Machine-learning estimates, not calculations

Compound	Space group	System	Functional	Remark	Result
zinc-blende SiGe	-	Sb–Zn complex (Sb_Si–Zn_Si), an ordered alloy	ML-HSE06	shallow levels aren't counted	charge-state transition level (0/-) referenced to the VBM 0.12 eV
aluminum nitride (AlN)	-	Cl–Sn complex (Cl_N–Sn_Al)	ML-estimated HSE06	shallow levels aren't counted	charge-state transition level (0/-) referenced to the VBM 5.12 eV
wurtzite BeO	P63mc	Fe on Be's site next to La on Be's site	ML-HSE06	shallow levels aren't counted	charge-state transition level (2+/+) referenced to the VBM 2.84 eV
β-silicon nitride	-	Cd–P complex (Cd_Si–P_Si)	ML-estimated HSE06	shallow levels aren't counted	charge-state transition level (0/-) referenced to the VBM 1.13 eV